# ML estimates for materials that may not exist

[ML-DFT-r2SCAN] ScPd5Ag2 in I4/mmm: shear modulus = 52 GPa